Values estimated by a neural network for materials that may not exist.

Task: estimate the ML-r2SCAN result for amorphous SiO₂/HfO₂ with a dipole layer of Sn oxide (3.6×10¹⁴ cations/cm²) (remark: a learned potential made the glass; this method failed a lab check; the HfO2 is largely crystalline).
Answer: V_t shift -0.016 V

Task: estimate the ML-r2SCAN+rVV10 result for a film of Cu₃Au (111) on HfO₂ (100) (polar orthorhombic hafnia structure) (remark: this method failed a lab check).
Answer: ideal work of separation 0.88 J/m²

Task: estimate the ML-r2SCAN+rVV10 result for a rock-salt LiF (100)/chalcopyrite CuAlTe₂ (110) stack (remark: this method failed a lab check).
Answer: ideal work of separation 0.20 J/m²

Q: What does ML-r2SCAN give for a-ZrO₂-SiO₂ (molar ratio 66:34) (remark: a learned potential made the glass)?
A: The static k value is 14.7.